compound; functional; GB segregation free energy [eV]
Re solute in Cu at 900 K; ML-r2SCAN meta-GGA; -0.3
K solute in Ta at 900 K; ML-r2SCAN meta-GGA; -1.7
Ta solute in Al at 700 K; ML-r2SCAN meta-GGA; -0.3
Tl in Ru at 550 K; ML-r2SCAN meta-GGA; -1.0